Output of a DFT surrogate for real and hypothetical materials (not simulated directly)

Sn(100) on top of rock salt-structured LiCl(001) by ML-r²SCAN+rVV10 with HSE06 band edges -> E_c − E_F at the interface 4.0 eV
Al2 Cl8 Zn1 [C2/c, no. 15] by ML-r²SCAN+U+rVV10 and HSE06 -> clamped-ion dielectric permittivity ε(∞) 2.6
Cr1 O6 Sb1 Sn1 [P-31c, no. 163] by ML-r²SCAN+U -> modulus of rigidity 112 GPa
P-62m Pd2Si(0001) on R-3m RbSmSe2(0001), fit 2 by ML-r²SCAN+rVV10 with HSE06 band edges (remark: this method failed a lab check; 4f levels left out) -> E_c − E_F at the interface 2.5 eV
Nb3B4(001)/InGaZnO4(11-20) interface by ML-r²SCAN+rVV10 with HSE06 band edges (remark: this method failed a lab check) -> E_c − E_F at the interface -0.1 eV
Ba1 Np1 O6 Sr1 Tl3 [Pmmm, no. 47] by ML-r²SCAN+rVV10 -> electron band mass 6 m0
cubic GeTe(111)/MoSe2(0001) by ML-r²SCAN+rVV10 with HSE06 band edges -> VBO (GeTe relative to MoSe2) 0.9 eV
CoAl(110) on top of C49-structured HfSi2(111) by ML-r²SCAN+rVV10 (remark: this method failed a lab check) -> work of interfacial separation per unit area 3.1 J/m²
amorphous Si0.5Al0.44Mg0.06O1.72 by ML-HSE06 (remark: a learned potential made the glass) -> estimated bandgap energy with band tails included 5.6 eV
amorphous Ga0.1As0.04Te0.49S0.37 by ML-r²SCAN with HSE06's shift (remark: a learned potential made the glass; this method failed a lab check) -> estimated Tauc gap energy E_T 0.7 eV
amorphous phosphorus silicon oxynitride (Si/(P+Si) = 0.33, N/(N+O) = 0.4) by ML-r²SCAN with HSE06's shift (remark: a learned potential made the glass; this method failed a lab check) -> estimated Tauc gap energy E_T 5.4 eV
Mg1 Y4 Zn5 [P4/mmm, no. 123], neutral yttrium vacancy (V(Y)), at the Y-rich extreme by ML-r²SCAN -> defect formation enthalpy ΔH_f 2.1 eV
amorphous Al0.44La0.31Si0.25O1.63 by ML-r²SCAN+rVV10 (remark: a learned potential made the glass) -> volumetric mass density 4.1 g/cm3
Au1 Co1 Na2 O4 [Amm2, no. 38] by ML-r²SCAN+U -> hole effective mass 4 m0
Cs3AgSn4 [Pmmn] by ML-r²SCAN+rVV10 -> modulus of rigidity 7 GPa
Cu1 Fe1 Zn1 (130) surface [Cmcm, no. 63] by an ML model of the study of adsorption in HSE06+D4 (starting from r²SCAN's structures) -> HSE06+D4 adsorption energy of sulfur -2.1 eV